Output of a DFT surrogate for materials that may not exist (not simulated directly).

When the V-Mo-Al compound V14MoAl (P4/mmm) is calculated with ML-DFT (r2SCAN), the formation energy is -0.05 eV per atom.

When the TiP–c-BN(001) interface is calculated with ML-r²SCAN with HSE06 band edges (remark: this method failed a lab check), the electron barrier is 3.21 eV.

We ran ML-DFT (r2SCAN) on the (0001) surface of VS (P63/mmc) (from the bulk band edges) and found that its ionization energy is 5.56 eV.

When CrAgO3 (chromium silver oxide) (Pm-3m) is calculated with ML-r²SCAN, quasi-harmonic to first order, the mean linear thermal expansion at 300 K by r2SCAN is 11.1 10⁻⁶/K.

When Mn2Fe2Ta2AlSe2 (Cmmm) is calculated with ML-DFT (r2SCAN), the bulk modulus is 72 GPa.

We ran ML-r²SCAN+rVV10 with HSE06 band edges on Co(0001) on BaF2(111) (fluorite structure) and found that its electron barrier is 3.29 eV.

We ran ML-DFT (r2SCAN) on the Pa-La-Ti compound PaLaTi (P-3m1) and found that its plasma energy in r2SCAN is 3.26 eV.

When CsFe2(CrO3)2(OH)·H2O (P-1) is calculated with ML-r²SCAN+U+rVV10, the hole mass is 18.2 m_e.

When Zr2Cu on diamond(110) is calculated with ML-DFT (r2SCAN), the interface energy is 2.68 J/m².

We ran ML-DFT (r2SCAN) on the La-Cu-Ag-Ru compound La8Cu3AgRu4 (Pmc21) and found that its bulk modulus is 61 GPa.

When Cs5TlI6 (cesium thallium iodide) (C2/m) is calculated with ML-r²SCAN+rVV10, the electron effective mass is 0.91 electron masses.

When the (010) surface of Hf2VGe (Cmcm) is calculated with ML-DFT (r2SCAN), the work function is 3.94 eV.